Estimates for ideal, clean interfaces

| Formula | Functional | Remark | W_sep [J m-2] |
|---|---|---|---|
| tetragonal Pa(101) covered by cubic FeRh(110) | estimated r2SCAN+rVV10 | - | 4.01 |
| P-4m2 InGaP2(112) [zincblende (110)] on R3m BaTiO3(11-20) | estimated r2SCAN+rVV10 | - | 1.18 |
| cubic K2Pt(110) covered by rhombohedral RbTbSe2(10-14) | estimated r2SCAN+rVV10 | - | 0.56 |
| hexagonal Mg(10-10) covered by rhombohedral PtCoO2(0001) | estimated r2SCAN+rVV10 | - | 4.5 |
| hexagonal Pt2B(10-10) covered by hexagonal NiSb(10-10) | estimated r2SCAN+rVV10 | - | 1.9 |
| LaPO4(010)–Hf(0001) interface | estimated r2SCAN+rVV10 | this method failed a lab check: a work of adhesion's change between two substrates | 1.03 |
| Fd-3m ZrW2(100) on P63/mmc Tb(10-10) | estimated r2SCAN+rVV10 | - | 3.65 |
| Pm-3m Ti3AlN(110) on Fm-3m Cs2TeCl6(110) | estimated r2SCAN+rVV10 | this method failed a lab check: work of separation | 2.45 |
| I4/mmm In(101) on P-4m2 CdZnTe2(100) [zincblende (110)] | estimated r2SCAN+rVV10 | this method failed a lab check: work of separation | 0.48 |
| Fm-3m Co(100) on P4mm BaTiO3(100) | estimated r2SCAN+rVV10 | this method failed a lab check: work of separation | 2.05 |
| rhombohedral Ba3P2O8(0001) covered by tetragonal Ti5Te4(110) | estimated r2SCAN+rVV10 | this method failed a lab check: work of separation | 0.27 |
| Fm-3m NdSb(100) on Pm-3m BaZrO3(100) | estimated r2SCAN+rVV10 | this method failed a lab check: work of separation | 0.89 |